{"compound": "Ge3SSe2", "space_group": "P3m1", "method": "ML-r²SCAN+rVV10", "r2SCAN-BTE orientationally averaged lattice thermal conductivity at 300 K in the isotopically pure limit [W m-1 K-1]": 3.06}
{"compound": "CsKHfTe3", "space_group": "P21/m", "method": "ML-r²SCAN+rVV10", "r2SCAN-BTE orientationally averaged lattice thermal conductivity at 300 K in the isotopically pure limit [W m-1 K-1]": 0.60}
{"compound": "KAcMg4Se6", "space_group": "P-3m1", "system": "temperature: 300", "method": "ML-DFT-r2SCAN", "r2SCAN-BTE orientationally averaged lattice thermal conductivity at 300 K in the isotopically pure limit [W m-1 K-1]": 4.7}
{"compound": "K3Ca3AlN4", "space_group": "P63mc", "system": "T = 300 K", "method": "ML-DFT-r2SCAN", "κ_L (isotopically pure) [W m-1 K-1]": 3.04}
{"compound": "ErBi2O4Br", "space_group": "P4/mmm", "system": "T = 300 K", "method": "ML-DFT-r2SCAN", "κ_L (isotopically pure) [W m-1 K-1]": 6.8}
{"compound": "Si36B2C33O", "space_group": "P31m", "system": "T = 300 K", "method": "ML-DFT-r2SCAN", "κ_L (isotopically pure) [W m-1 K-1]": 235}
{"compound": "Mn2RhSbO6", "space_group": "P212121", "system": "T = 300 K", "method": "ML-r²SCAN+U", "κ_L (isotopically pure) [W m-1 K-1]": 3.8}
{"compound": "NaCrSnS4", "space_group": "Pm", "system": "T = 300 K", "method": "ML-DFT-r2SCAN", "κ_L (isotopically pure) [W m-1 K-1]": 4.2}
{"compound": "calcium tetrafluoroberyllate", "space_group": "I41/a", "system": "T = 300 K", "method": "ML-DFT-r2SCAN", "κ_L (isotopically pure) [W m-1 K-1]": 5.0}
{"compound": "LiSeO4", "space_group": "P-1", "system": "T = 300 K", "method": "ML-DFT-r2SCAN", "κ_L (isotopically pure) [W m-1 K-1]": 1.57}
{"compound": "CsP3O9", "space_group": "C2221", "system": "T = 300 K", "method": "ML-DFT-r2SCAN", "κ_L (isotopically pure) [W m-1 K-1]": 0.84}
{"compound": "In17NbMo2TcO36", "space_group": "P1", "system": "T = 300 K", "method": "ML-DFT-r2SCAN", "κ_L (isotopically pure) [W m-1 K-1]": 3.7}
{"compound": "Ca3Mg4Cd2Te3C3", "space_group": "Pnnm", "system": "at 300 K", "method": "ML-DFT-r2SCAN", "κ_L (isotopically pure) [W m-1 K-1]": 1.77}
{"compound": "Ba3GeS5", "space_group": "I4/mcm", "system": "T = 300 K", "method": "ML-r²SCAN+rVV10", "κ_L (isotopically pure) [W m-1 K-1]": 0.80}
{"compound": "Cs4In4Si4O15", "space_group": "P1", "system": "at 300 K", "method": "ML-DFT-r2SCAN", "κ_L (isotopically pure) [W m-1 K-1]": 1.03}
{"compound": "KNbMo2Si6N12", "space_group": "R32", "method": "ML-DFT-r2SCAN", "r2SCAN-BTE orientationally averaged lattice thermal conductivity at 300 K in the isotopically pure limit [W m-1 K-1]": 73}